# Neural-network predictions for known or invented materials (not calculations)

Calculations on monoclinic LiCaMn₂H₂P₃S₁₂ (C2/c, #15) with ML-r2SCAN+U (remark: without LO-TO splitting) yield a top zone-centre optical mode of 1698 cm^-1.
With ML-HSE06 hybrid DFT, we obtain for monoclinic GaCoF₅ (C2/c, #15) an estimated band-gap energy of 4.96 eV.
Calculations on rhombohedral MgRa₆F₁₄ (R3̄, #148) with ML-HSE06 hybrid DFT yield an estimated band-gap energy of 7.79 eV.
Calculations on tetragonal BiGa₂Te (P4/mmm, #123) with ML-r2SCAN meta-GGA yield a ΔHf of -0.02 eV/atom.
Calculations on Li3MgGa3TeSe6 (P3) with ML-r2SCAN meta-GGA yield a modulus of rigidity of 18.6 GPa.
Calculations on cubic Pd₅LaSrGe₂ (Fd3̄m, #227) with ML-r2SCAN meta-GGA yield a ΔHf of -0.72 eV/atom.
Calculations on Sr6MgAl6HfO18 (R-3) with ML-r2SCAN meta-GGA (remark: without LO-TO splitting) yield a top zone-centre optical mode of 931 cm^-1.
Calculations on the interface of Hg₀.₂₅Zn₀.₇₅Se₀.₆₂₅Te₀.₃₇₅ with InP on InP(001) with ML-HSE06 + SOC (remark: this method failed a lab check) yield an Ev(first layer) - Ev(second layer) of 0.27 eV.
Calculations on 1L-WSi₂N₄ contacted by TiC(100) with ML-r2SCAN+rVV10 yield an unrelaxed work of separation W_sep of 0.40 J/m^2.
With ML-r2SCAN meta-GGA, we obtain for Sr2YTaO6 (P21/c) an average LTC at 300 K excluding isotope scattering, from r2SCAN Boltzmann transport calculations of 3.11 W m-1 K-1.
Calculations on Br in Ta at 600 K with ML-r2SCAN meta-GGA yield a GB segregation free energy of -1.57 eV.
With ML-r2SCAN meta-GGA, we obtain for the (112̄6) facet of rhombohedral Hf₂Ge₃ (R3̄, #148) a surface energy of 1.26 J/m^2.
Calculations on Cd(0001) bonded to KBr(110) with ML-r2SCAN+rVV10 with HSE06 band edges yield an n-type barrier height of 2.27 eV.
With ML-r2SCAN meta-GGA, we obtain for crystalline V3Ni on amorphous HfO2 (remark: a learned potential made the glass) an unrelaxed work of separation of 3.52 J/m^2.
Calculations on a ScNiSb(110) (F4̄3m)/Si(110) (Fd3̄m) stack, fit 2 with ML-r2SCAN+rVV10 with HSE06 band edges yield an Ev(film) - Ev(substrate) of 0.41 eV.
Calculations on Fm-3m TiN(100) on Cmce P(010) with ML-r2SCAN+rVV10 (remark: this method failed a lab check) yield a work of separation W_sep of 0.82 J/m^2.
Calculations on an O self-interstitial (Oᵢ) in tetragonal MoGa₂O₆ (I4₁/acd, #142) with ML-r2SCAN with HSE06 band edges (remark: further charges may be stable) yield a charge-state transition level (0/+) referenced to the VBM of 1.31 eV.
Calculations on the (012) facet of monoclinic IrS₅ (P2₁/m, #11) with ML-r2SCAN+D4 yield a work function of 5.51 eV.
With ML-r2SCAN meta-GGA, we obtain for the (112̄) facet of monoclinic FeMgF₅ (C2/c, #15) an E_vac − E_VBM of 8.36 eV.
With ML-HSE06 hybrid DFT, we obtain for rhombohedral Be₄ZnPoTe₄ (R3m, #160) a high-frequency relative permittivity of 7.36.
With ML-GGA-PBEsol, we obtain for the (331) facet of cubic AlGaRu₂ (Fm3̄m, #225) a work function of 4.68 eV.
With ML-r2SCAN+rVV10, we obtain for orthorhombic SiNF (Pmn2₁, #31) a hole effective mass of 1.37 m0.
With an ML model of a learned potential, we obtain for amorphous Si45Sb12Se43 a density of 3.66 g/cc.
With ML-HSE06 hybrid DFT, we obtain for hexagonal Nb₃Se₃S (P6₃/m, #176) an estimated band-gap energy of 0.00 eV.